| Formula | Symmetry | Theory | Plasma frequency [eV] |
|---|---|---|---|
| Nb6NiRh | Pm-3 | ML-r2SCAN | 3.16 |